Surrogate-model predictions

Crystal, Method, Remark, Result
I4/mmm HfH₂(101) with a Fm3̄m Co₂MnAl(100) overlayer, surrogate r2SCAN+rVV10, -, ideal work of separation (W_sep) 3.37 J m-2
Fm3̄m Ni(111) with a Cmcm Nb₂B₃(111) overlayer, surrogate r2SCAN+rVV10, -, ideal work of separation (W_sep) 3.91 J m-2
Fd-3m LiGa(110) on Fd-3m La2Hf2O7(110), surrogate r2SCAN+rVV10, this method failed a lab check: work of separation, ideal work of separation (W_sep) 0.8 J m-2
Pbam Ru₅Si₃(100) with a Pm3̄m Ba₃SnO(100) overlayer, surrogate r2SCAN+rVV10, -, ideal work of separation (W_sep) 2.38 J m-2
P6/mmm NdGa₂(101̄2) with a P6/mmm LaGa₂(101̄2) overlayer, surrogate r2SCAN+rVV10, -, ideal work of separation (W_sep) 3.01 J m-2
P3̄m1 AgScSe₂(0001) with an Immm LiC(101) overlayer, surrogate r2SCAN+rVV10, -, ideal work of separation (W_sep) 0.87 J m-2
I4̄2d MgGeP₂(100) with a Pnma PdGe(011) overlayer, surrogate r2SCAN+rVV10, this method failed a lab check: work of separation, ideal work of separation (W_sep) 1.34 J m-2
I41/amd Mo2N(001) on P4/nmm PbClF(001), surrogate r2SCAN+rVV10, this method failed a lab check: work of separation, ideal work of separation (W_sep) 0.8 J m-2
Fm3̄m MgO(100) with a P3̄m1 Ac₂O₃(0001) overlayer, surrogate r2SCAN+rVV10, -, ideal work of separation (W_sep) 0.52 J m-2
Immm Li₂PdO₂(001) with a Pnnm FeSe₂(001) overlayer, surrogate r2SCAN+rVV10, -, ideal work of separation (W_sep) 0.47 J m-2
P4/nmm TmOI(001) with a C2/c NdB₃O₆(101̄) overlayer, surrogate r2SCAN+rVV10, -, ideal work of separation (W_sep) 0.3 J m-2
Cmcm CrB(111) with an I4/mmm In(110) overlayer, surrogate r2SCAN+rVV10, -, ideal work of separation (W_sep) 1.97 J m-2
F4̄3m BAs(110) with a P4₂/mnm TiO₂(100) overlayer, surrogate r2SCAN+rVV10, -, ideal work of separation (W_sep) 0.55 J m-2
film of Rh(001) on HfN(110) (rock salt type), surrogate r2SCAN+rVV10, "this method has passed no lab check, and failed one on pairs that react", separation work 5.04 J m-2
Fm3̄m Li₂S(111) with a P6₃/mmc Ti(0001) overlayer, surrogate r2SCAN+rVV10, this method failed a lab check: work of separation, ideal work of separation (W_sep) 0.92 J m-2
P42/nmc HfO2(100) on R3m Sb2TeSe2(0001), surrogate r2SCAN+rVV10, -, ideal work of separation (W_sep) 0.48 J m-2
I4/mcm SrS₂(100) with a Fm3̄m Ir(111) overlayer, surrogate r2SCAN+rVV10, this method failed a lab check: work of separation, ideal work of separation (W_sep) 2.21 J m-2
F4̄3m LiAlSi(110) with a Pm3̄m Ti₃AlN(110) overlayer, surrogate r2SCAN+rVV10, this method failed a lab check: work of separation, ideal work of separation (W_sep) 2.87 J m-2
Fm3̄m CaS(100) with a F4̄3m GaSb(100) overlayer, surrogate r2SCAN+rVV10, -, ideal work of separation (W_sep) 0.43 J m-2
Amm2 KNbO₃(100) with a Pa3̄ RuSe₂(100) overlayer, surrogate r2SCAN+rVV10, -, ideal work of separation (W_sep) 0.36 J m-2
P6̄m2 TaN(101̄0) with a Fm3̄m NdS(100) overlayer, surrogate r2SCAN+rVV10, -, ideal work of separation (W_sep) 1.83 J m-2
Pm3̄m PrHg(110) with a P6₃/m Nb₃S₄(101̄0) overlayer, surrogate r2SCAN+rVV10, -, ideal work of separation (W_sep) 1.69 J m-2
C2/c GdNbO₄(010) with a C2/m MgV₂O₆(001) overlayer, surrogate r2SCAN+rVV10, -, ideal work of separation (W_sep) 0.71 J m-2
I4/mmm Bi₂O₂Se(103) with a Pm3̄m ScRh₃(110) overlayer, surrogate r2SCAN+rVV10, this method failed a lab check: work of separation, ideal work of separation (W_sep) 2.07 J m-2
R3̄ TiNb₃O₆(101̄1) with a Pnma Ni₃B(011) overlayer, surrogate r2SCAN+rVV10, this method failed a lab check: work of separation, ideal work of separation (W_sep) 1.75 J m-2
P1̄ Ca₂V₂O₇(101) with a R3̄c Al₂O₃(011̄2) overlayer, surrogate r2SCAN+rVV10, -, ideal work of separation (W_sep) 1.26 J m-2
F-43m BN(100) on I-42d CdGeAs2(100), surrogate r2SCAN+rVV10, -, ideal work of separation (W_sep) 1.13 J m-2
Imma BaAg₂(011) with a P2₁/c MoO₂(101̄) overlayer, surrogate r2SCAN+rVV10, -, ideal work of separation (W_sep) 1.41 J m-2
P6/mmm ThNi₂(101̄0) with a Pnma IrGe(001) overlayer, surrogate r2SCAN+rVV10, -, ideal work of separation (W_sep) 3.54 J m-2
P2₁/c NdPO₄(010) with a P6₃/mmc Be(101̄1) overlayer, surrogate r2SCAN+rVV10, this method failed a lab check: work of separation, ideal work of separation (W_sep) 0.73 J m-2
I4/mmm Ba₂SnO₄(001) with a F4̄3m SiC(100) overlayer, surrogate r2SCAN+rVV10, -, ideal work of separation (W_sep) 2.22 J m-2
Fm3̄m LiH(100) with a P4₂/mnm IrO₂(110) overlayer, surrogate r2SCAN+rVV10, this method failed a lab check: work of separation, ideal work of separation (W_sep) 2.55 J m-2